Rough figures, taken from calculations and perturbed at random.

Our approximate hybrid DFT (HSE06) estimate of the partition energy (inside Si less inside Si0.75Ge0.25) for Li as an interstitial at the interface of Si on Si0.75Ge0.25(001) (1.66×10¹⁴ per cm²) (remark: the alloy is an ordered stand-in) is about 0.01 eV.
Q: What is the approximate DFT (r2SCAN) partition energy (inside Al0.25Ga0.75As less inside GaAs) for H as an interstitial at the interface of Al0.25Ga0.75As on GaAs(001) (1.56×10¹⁴ per cm²)? A: about -0.07 eV.
Result for the H interstitial at the interface between GaP and the Si(001) substrate (impurity sheet density 1.69×10¹⁴ cm⁻²), approximate DFT (r2SCAN) level, partition energy (inside GaP less inside Si): about 0.3 eV.
The partition energy (inside In0.5Al0.5P less inside In0.5Ga0.5P) that approximate hybrid DFT (HSE06) assigns to Sn in place of Al, Ga or In at the interface of In0.5Al0.5P on In0.5Ga0.5P(001) (1.55×10¹⁴ per cm²) is about 0.10 eV.
Question: For Be in place of Ge or Si at the interface of Si0.75Ge0.25 on Si(001) (1.69×10¹⁴ per cm²) (remark: the alloy is an ordered stand-in), what is the partition energy (inside Si0.75Ge0.25 less inside Si) in approximate DFT (r2SCAN)? Answer: about -0.19 eV.
We report the approximate hybrid DFT (HSE06) partition energy (inside Al0.25Ga0.75N less inside GaN) for Sc in place of Al or Ga at the interface of Al0.25Ga0.75N on GaN(0001) (2.85×10¹⁴ per cm²) as -0.13 eV.
With approximate DFT (r2SCAN), the partition energy (inside AlN less inside GaN) for Cd in place of Al or Ga at the interface of AlN on GaN(0001) (2.85×10¹⁴ per cm²) is about 0.1 eV.
Note that the approximate hybrid DFT (HSE06) partition energy (inside In0.5Ga0.5As less inside InP) for interfacial S occupying As or P lattice sites in the In₀.₅Ga₀.₅As/InP(001) heterostructure (impurity sheet density 1.43×10¹⁴ cm⁻²) is 0.0 eV.
Density functional theory with approximate hybrid DFT (HSE06) puts the partition energy (inside Ge less inside Si) for the Cl interstitial at the interface between Ge and the Si(111) substrate (impurity sheet density 1.95×10¹⁴ cm⁻²) (remark: another sort of site lies lower) at about -0.34 eV.
Next is aluminum occupying Ge or Si lattice sites at the interface of germanium on (111)-oriented silicon (impurity sheet density 1.95×10¹⁴ cm⁻²), where approximate DFT (r2SCAN) puts the partition energy (inside Ge less inside Si) at about -0.69 eV.
The approximate hybrid DFT (HSE06) value of the partition energy (inside Si0.75Ge0.25 less inside Si) for the H interstitial at the interface between Si₀.₇₅Ge₀.₂₅ and the Si(110) substrate (impurity sheet density 1.19×10¹⁴ cm⁻²) (remark: the alloy is an ordered stand-in) is -0.06 eV.
Using approximate hybrid DFT (HSE06), we find that the partition energy (inside Ge less inside Si) for gallium occupying Ge or Si lattice sites at the interface of germanium on (110)-oriented silicon (impurity sheet density 1.59×10¹⁴ cm⁻²) is about -0.4 eV.
In approximate DFT (r2SCAN), the partition energy (inside Si0.5Ge0.5 less inside Si) associated with the Si₀.₅Ge₀.₅/Si(111) heterostructure with an interfacial Ge or Si atom replaced by Bi (impurity sheet density 1.95×10¹⁴ cm⁻²) (remark: the alloy is an ordered stand-in) is -0.04 eV.
Question: For interfacial Sc occupying Ga or In lattice sites in the In₀.₂₅Ga₀.₇₅As/GaAs(001) heterostructure (impurity sheet density 1.56×10¹⁴ cm⁻²), what is the partition energy (inside In0.25Ga0.75As less inside GaAs) in approximate DFT (r2SCAN)? Answer: -0.41 eV.
With approximate DFT (r2SCAN), the partition energy (inside Si0.5Ge0.5 less inside Si) for the Si₀.₅Ge₀.₅/Si(110) heterostructure with an interfacial Ge or Si atom replaced by Sn (impurity sheet density 1.19×10¹⁴ cm⁻²) (remark: the alloy is an ordered stand-in) is 0.1 eV.
The approximate DFT (r2SCAN) functional places the partition energy (inside Si0.5Ge0.5 less inside Ge) for C in place of Ge or Si at the interface of Si0.5Ge0.5 on Ge(001) (1.55×10¹⁴ per cm²) (remark: the alloy is an ordered stand-in) at -0.2 eV.
